At the ML-r2SCAN+rVV10 and r2SCAN level, CaMg8Cd3S12 (P1) shows a maximum g_33 over all directions of 126 mV m/N.